Properties predicted by machine learning for real and hypothetical materials.

- Al₃Rh₄Ta (R3̄m): ML-r2SCAN meta-GGA shear modulus 60 GPa
- Ca-terminated CaTiO₃ (010)/Tl (0001) interface: ML-r2SCAN+rVV10 (remark: this method failed a lab check) work of separation 0.5 J/m²